Estimates for ideal, clean interfaces

compound, theory, remark, work of separation W_sep [J/m^2]
film of hexagonal Ta2GaC(0001) on 4H SiC(0001)A, ML-predicted r2SCAN+rVV10, this method failed a lab check: work of separation, 5.37